## Ga₄Al₃Si₁₄P₇ in Pmm2
ML-hybrid DFT (HSE06) results
estimated Eg: 1.1 eV

## crystalline NbPt on amorphous SiO2
ML-DFT (r2SCAN) results
remark: a learned potential made the glass
unrelaxed W_sep: 1.9 J/m^2

## SiB₂CP₂ in Cmc2₁, H in an interstitial position
an ML model of the study of a defect (r²SCAN, against HSE06's band edges) results
remark: further charges may be stable
defect formation energy for a midgap Fermi level, minimized over the allowed atomic chemical potentials: 2.5 eV

## Ru (0001)/HfGeO₄ (112) interface
ML-r²SCAN+rVV10 with HSE06 band edges results
ΦBn: 2.9 eV